| Crystal | Theory | Interfacial energy [J/m^2] |
|---|---|---|
| α-FeSi<sub>2</sub> on BeTe(001) | ML-DFT-r2SCAN | 1.8 |
| Y<sub>3</sub>Si<sub>5</sub> on AlGaN<sub>2</sub>(10-10) | ML-DFT-r2SCAN | 0.4 |
| YPd3 on GaSb(110) | ML-DFT-r2SCAN | 0.1 |
| Ti<sub>5</sub>Si<sub>3</sub> on GaN(0001) | ML-DFT-r2SCAN | 0.4 |
| LaCu<sub>2</sub> on BAs(001) | ML-DFT-r2SCAN | -0.8 |
| TiOs on ZnO(10-10) | ML-DFT-r2SCAN | -0.1 |
| HfB<sub>2</sub> on GaN(000-1) | ML-DFT-r2SCAN | 0.1 |
| Ca on 4H-SiC(0001) | ML-DFT-r2SCAN | 1.1 |